Surrogate-model predictions

[ML-r²SCAN+rVV10] aluminum (111)/lead iodide (0001) junction (remark: this method failed a lab check: work of separation): work per unit area to separate the interface into two free surfaces = 0.26 J/m^2
[ML-r²SCAN+rVV10] P63/mmc Tc(10-11) on Pna21 CdP2(100) (remark: this method failed a lab check: work of separation): work per unit area to separate the interface into two free surfaces = 2.97 J/m^2
[ML-r²SCAN+rVV10] P63/mmc PdTe(0001) on P-3m1 MgI2(0001) (remark: this method failed a lab check: work of separation): work per unit area to separate the interface into two free surfaces = 0.45 J/m^2
[ML-r²SCAN+rVV10] MgPd (110)/Pd₂₀Te₇ (112̄0) junction: work per unit area to separate the interface into two free surfaces = 2.33 J/m^2
[ML-r²SCAN+rVV10] titanium trialuminide (001)/indium antimonide (110) junction (remark: this method failed a lab check: work of separation): work per unit area to separate the interface into two free surfaces = 1.76 J/m^2
[ML-r²SCAN+rVV10] Mo₃Al₂C (100)/copper indium diselenide (110) junction (remark: this method failed a lab check: work of separation): work per unit area to separate the interface into two free surfaces = 1.87 J/m^2
[ML-r²SCAN+rVV10] CoPt (101)/zinc gallate (110) junction (remark: this method failed a lab check: work of separation): work per unit area to separate the interface into two free surfaces = 1.18 J/m^2
[ML-r²SCAN+rVV10] R-3m Sr2NI(0001) on C2/c LaNbO4(22-1): work per unit area to separate the interface into two free surfaces = 0.31 J/m^2
[ML-r²SCAN+rVV10] LaNi₂ (111)/indium (101) junction: work per unit area to separate the interface into two free surfaces = 2.34 J/m^2
[ML-r²SCAN+rVV10] tetragonal germanium dioxide (110)/copper aluminum ditelluride (001) junction: work per unit area to separate the interface into two free surfaces = 1.4 J/m^2
[ML-r²SCAN+rVV10] Pnma Cr3C2(001) on Fdd2 Y3Ge5(011): work per unit area to separate the interface into two free surfaces = 3.37 J/m^2
[ML-r²SCAN+rVV10] tantalum arsenide (103)/YGe₃ (001) junction: work per unit area to separate the interface into two free surfaces = 1.68 J/m^2
[ML-r²SCAN+rVV10] gold (100)/tin telluride (110) junction (remark: this method failed a lab check: work of separation): work per unit area to separate the interface into two free surfaces = 1.24 J/m^2
[ML-r²SCAN+rVV10] Pd₃Sn (110)/LiAlSi (110) junction (remark: this method failed a lab check: work of separation): work per unit area to separate the interface into two free surfaces = 2.85 J/m^2
[ML-r²SCAN+rVV10] GaO₂H (100)/Ba₃Nb₂O₈ (011̄2) junction: work per unit area to separate the interface into two free surfaces = 0.69 J/m^2
[ML-r²SCAN+rVV10] Pm-3m BaMoO3(110) on Cmcm TiSi2(021): work per unit area to separate the interface into two free surfaces = 1.36 J/m^2